Estimates, from a fitted model

For SrSi3CN, the room-temperature ML-estimated Poissons ratio is 0.22.